Estimated by a model fitted to DFT

{"formula": "ThGe(100) [Fm-3m]/BaAgP(10-10) [P6_3/mmc]", "xc": "surrogate r2SCAN+rVV10", "remark": "this method failed a lab check: work of separation", "work of separation [J/m²]": 1.3}
{"formula": "Ti3AlN(100) [Pm-3m]/Te2SO7(010) [Pmn2_1]", "xc": "surrogate r2SCAN+rVV10", "remark": "this method failed a lab check: work of separation", "work of separation [J/m²]": 0.95}
{"formula": "Ni3Si(110) [Pm-3m]/Al(100) [Fm-3m]", "xc": "surrogate r2SCAN+rVV10", "work of separation [J/m²]": 4.55}
{"formula": "YOF(0001) [R-3m]/InGaO3(10-12) [P6_3/mmc]", "xc": "surrogate r2SCAN+rVV10", "work of separation [J/m²]": 1.17}
{"formula": "I-43d Y2C3(100) on P4/mmm CuAu(001)", "xc": "surrogate r2SCAN+rVV10", "work of separation [J/m²]": 2.61}
{"formula": "TbTe(100) [Fm-3m]/Ti3SiC2(10-12) [P6_3/mmc]", "xc": "surrogate r2SCAN+rVV10", "work of separation [J/m²]": 1.42}
{"formula": "FeAl6(111) [Cmcm]/WSi2(001) [I4/mmm]", "xc": "surrogate r2SCAN+rVV10", "work of separation [J/m²]": 2.57}
{"formula": "BaPd(010) [Cmcm]/InGaSb2(001) [P-4m2] [zincblende (100)]", "xc": "surrogate r2SCAN+rVV10", "remark": "this method failed a lab check: work of separation", "work of separation [J/m²]": 1.58}
{"formula": "NbIr(110) [P4/mmm]/La2O2Se(01-11) [P-3m1]", "xc": "surrogate r2SCAN+rVV10", "remark": "this method failed a lab check: work of separation", "work of separation [J/m²]": 1.94}
{"formula": "NbN(10-11) [P-6m2]/Si(100) [Fd-3m]", "xc": "surrogate r2SCAN+rVV10", "remark": "this method failed a lab check: work of separation", "work of separation [J/m²]": 2.72}
{"formula": "Bi2O2Te(103) [I4/mmm]/Tb2O2Te(103) [I4/mmm]", "xc": "surrogate r2SCAN+rVV10", "work of separation [J/m²]": 1.31}
{"formula": "RbTmO2(10-11) [R-3m]/PrScO3(100) [Pnma]", "xc": "surrogate r2SCAN+rVV10", "work of separation [J/m²]": 1.25}